Learned estimates of DFT results:

| Compound | Space group | System | Method | Remark | Result |
|---|---|---|---|---|---|
| matlockite-type LaOBr (001)–TiN (001) interface | - | - | ML-r2SCAN+rVV10 | this method failed a lab check | separation work 0.3 J m-2 |
| glassy (In<sub>2</sub>O<sub>3</sub>)<sub>0.323</sub>(SnO<sub>2</sub>)<sub>0.462</sub>(Ga<sub>2</sub>O<sub>3</sub>)<sub>0.215</sub> | - | - | ML-r2SCAN meta-GGA | a learned potential made the glass | zero-frequency dielectric constant 15 |
| Mo in Al at 700 K | - | - | ML-r2SCAN meta-GGA | - | intergranular segregation free energy -0.3 eV |
| trigonal CaCd<sub>2</sub>O<sub>3</sub> | P-3m1 | carriers: holes | ML-HSE06 with spin-orbit coupling where it matters, averaged at 300 K, over all directions | - | ⟨m<sub>h</sub>*⟩ (HSE06) 1.5 m₀ |
| rhombohedral BaZnCr<sub>2</sub>O<sub>8</sub> | R-3 | - | ML-r2SCAN+U | - | m<sub>h</sub> 4 m₀ |
| KCr(PO4)2 | C2/m | - | ML-HSE06 hybrid DFT | - | predicted E<sub>gap</sub> 0.8 eV |
| monoclinic LiTaSiO<sub>5</sub> | P2<sub>1</sub>/c | - | ML-r2SCAN meta-GGA | - | effective mass of electrons 1.7 m₀ |
| orthorhombic LaAcS<sub>3</sub> | Pnma | - | ML-HSE06 hybrid DFT | - | high-frequency dielectric constant ε<sub>∞</sub> 6.1 |
| RuSi (110)/Nb<sub>2</sub>O<sub>5</sub> (100) | - | - | ML-r2SCAN+rVV10 | this method failed a lab check | ideal work of separation (W<sub>sep</sub>) 1.3 J m-2 |
| double perovskite La<sub>2</sub>CuRhO<sub>6</sub> | - | - | ML-PBEsol+U | - | high-frequency dielectric constant ε<sub>∞</sub> 15 |
| trigonal La<sub>2</sub>O<sub>3</sub> (0001) with a MgAg (110) overlayer | - | - | ML-r2SCAN+rVV10 with HSE06 band edges | this method failed a lab check | n-SBH 1.6 eV |
| Hf4C3N | C2/m | (31-1) surface | ML-r2SCAN meta-GGA | - | work function φ 3.2 eV |
| rhombohedral Mg<sub>4</sub>Pd<sub>5</sub>Sb<sub>4</sub> | R3m | - | ML-r2SCAN meta-GGA | - | predicted E<sub>gap</sub> 0.0 eV |
| NaIrO4 | Cmmm | (010) surface | ML-r2SCAN meta-GGA | - | VBM depth below vacuum 6.4 eV |
| triclinic InAlSi<sub>2</sub>S<sub>6</sub> | P1 | (011)-oriented surface | ML-r2SCAN meta-GGA | - | E<sub>surf</sub> 0.2 J m-2 |
| melt-quenched amorphous La0.54Si0.41Zr0.05O1.73 | - | - | ML-r2SCAN with HSE06's shift | a learned potential made the glass; this method failed a lab check | predicted E<sub>g</sub> (Tauc) 5.9 eV |
| Ni(Ir) alloy at 850 K | - | - | ML-r2SCAN meta-GGA | - | intergranular segregation free energy -0.2 eV |
| (Na,Po)O<sub>x</sub>-inserted amorphous SiO<sub>2</sub>/HfO<sub>2</sub> (inserted cations: 75% Na, 25% Po) | - | - | ML-r2SCAN meta-GGA | a learned potential made the glass; this method failed a lab check; the HfO2 is largely crystalline | ΔV<sub>T</sub> -1.49 V |
| Ge (111) contacted by RhSn<sub>2</sub> | - | - | ML-r2SCAN with HSE06 band edges | this method failed a lab check | n-SBH 0.7 eV |
| LaScO3/Sr0.5Pb0.5TiO3 on KTaO3(001) | - | - | an ML model of a dielectric-dependent hybrid+SOC | this method failed a lab check | conduction band discontinuity ΔE<sub>c</sub> (positive if higher in the second layer) -2.7 eV |
| orthorhombic P<sub>13</sub>H<sub>9</sub>CoNbO<sub>5</sub> | Imma | - | ML-r2SCAN+rVV10 | - | m<sub>h</sub> 2.6 m₀ |
| orthorhombic Ti<sub>2</sub>Pd<sub>2</sub>Zn | Immm | - | ML-r2SCAN meta-GGA | - | G-modulus 42 GPa |
| glassy Ga<sub>10</sub>Ge<sub>20</sub>As<sub>15</sub>Te<sub>35</sub>S<sub>20</sub> (at.%) | - | - | ML-HSE06 hybrid DFT | a learned potential made the glass | predicted E<sub>g</sub> (without band tails) 1.6 eV |
| orthorhombic Ba<sub>2</sub>NbO<sub>3</sub>N | Cmcm | (021)-oriented surface | ML-RPBE | - | E<sub>ads</sub>(O) from RPBE 0.9 eV |